1L-MoSSe (Se side down) supported on Ir(111); ML-r²SCAN+rVV10; unrelaxed work of separation 1.2 J/m²
monolayer WSe2 on VS2; ML-r²SCAN+rVV10; unrelaxed work of separation 0.3 J/m²
1L-SnSe₂ supported on PdBi₂; ML-r²SCAN+rVV10; unrelaxed work of separation 0.5 J/m²
monolayer ZrS3 on Pt(110); ML-r²SCAN+rVV10; unrelaxed work of separation 2.3 J/m²
1L-phosphorene supported on Sc(101̄0); ML-r²SCAN+rVV10; unrelaxed work of separation 5.6 J/m²
1L-WS₂ supported on TaC(100); ML-r²SCAN+rVV10; unrelaxed work of separation 0.6 J/m²
1L-Bi₂Se₃ supported on Co(101̄0); ML-r²SCAN+rVV10; unrelaxed work of separation 3.2 J/m²
1L-SnO supported on Ti₃C₂Cl₂; ML-r²SCAN+rVV10; unrelaxed work of separation 0.2 J/m²
1L-WSi₂N₄ supported on Td-MoTe₂; ML-r²SCAN+rVV10; unrelaxed work of separation 0.3 J/m²
1L-HfSe₂ supported on TiN(110); ML-r²SCAN+rVV10; unrelaxed work of separation 1.4 J/m²
1L-ZrNCl supported on In(101); ML-r²SCAN+rVV10; unrelaxed work of separation 0.3 J/m²
1L-HfS₂ supported on Pb(100); ML-r²SCAN+rVV10; unrelaxed work of separation 0.4 J/m²
1L-PtSe₂ supported on Au(111); ML-r²SCAN+rVV10; unrelaxed work of separation 0.8 J/m²
1L-PtSe₂ supported on Au(110); ML-r²SCAN+rVV10; unrelaxed work of separation 1.0 J/m²
monolayer h-BN on As(0001); ML-r²SCAN+rVV10; unrelaxed work of separation 0.2 J/m²
1L-ZrSe₂ supported on VSe₂; ML-r²SCAN+rVV10; unrelaxed work of separation 0.3 J/m²
1L-SnS supported on Cr(110); ML-r²SCAN+rVV10; unrelaxed work of separation 4.2 J/m²
1L-ZrNCl supported on WSi₂(110); ML-r²SCAN+rVV10; unrelaxed work of separation 0.4 J/m²
1L-antimonene supported on Os(101̄0); ML-r²SCAN+rVV10; unrelaxed work of separation 3.1 J/m²
1L-MoSe₂ supported on TiS₂; ML-r²SCAN+rVV10; unrelaxed work of separation 0.3 J/m²
1L-MoTe₂ supported on Pb(100); ML-r²SCAN+rVV10; unrelaxed work of separation 0.4 J/m²
monolayer GaS on As(0001); ML-r²SCAN+rVV10; unrelaxed work of separation 0.2 J/m²
monolayer Bi2Te3 on TaSe2; ML-r²SCAN+rVV10; unrelaxed work of separation 0.3 J/m²
1L-h-BN supported on Cd(101̄0); ML-r²SCAN+rVV10; unrelaxed work of separation 0.3 J/m²